Rough figures, taken from calculations and perturbed at random

Calculations on substitutional As on the N sublattice next to a Li interstitial in wurtzite GaN with approximate HSE06 yield a binding energy for E_F pinned at the conduction band's bottom of 0.13 eV.
With approximate HSE06, we obtain for B on C's site next to interstitial O in 4H-SiC (space group P63mc) a binding energy (positive if they attract) (between neutral defects) of 1.89 eV.
Calculations on interstitial Zr with charge +2 in HfO2 (monoclinic) with approximate r2SCAN yield a migration barrier (along [1 0 1]) of 2.84 eV.
With approximate HSE06, we obtain for the Li_Al substitutional defect in the first coordination shell of the Ti_Al substitutional defect in 2H-AlN a binding energy (positive if they attract) (between neutral defects) of 3.34 eV.
With approximate HSE06, we obtain for a single Zr vacancy immediately neighbouring Ta on the Hf sublattice in HfZrO4 (space group Pc) (an ordered alloy) (remark: Ta_Hf–v_Zr can rearrange into a lower defect; v_Zr can rearrange into a lower defect) a fixed-charge binding energy (q = -4) of 0.54 eV.
With approximate HSE06, we obtain for a complex of the Nb_Zr substitutional defect and one O atom in an interstitial position at nearest-neighbour separation in monoclinic ZrO2 (remark: Nb_Zr–O_i(-3) is lower with its parts further apart; the host may rearrange around Nb_Zr–O_i(-3)) a charge transition level (-2/-3) below the conduction band minimum of 0.34 eV.
With approximate HSE06, we obtain for the C_O-Mg_Al pair in α-Al2O3 (remark: C_O–Mg_Al(+5) may not be converged; the host may rearrange around C_O–Mg_Al(+3)) a depth of the +5/+3 level below the CBM of 6.96 eV.
Calculations on one Pt atom in place of a host Si atom as a nearest neighbour of interstitial C in diamond cubic Si with approximate HSE06 (remark: Pt_Si–C_i can rearrange into a lower defect) yield a binding energy (positive if they attract) (Pt_Si(-1) + C_i(0) → Pt_Si–C_i(-1)) of 1.74 eV.
Calculations on the 1NN complex of one C atom in place of a host O atom with Zr on the Si sublattice in α-quartz SiO2 (space group P3221) with approximate HSE06 (remark: C_O–Zr_Si(+2) may not be converged) yield an energy gain upon C_O(+2) + Zr_Si(0) → C_O–Zr_Si(+2) of 1.46 eV.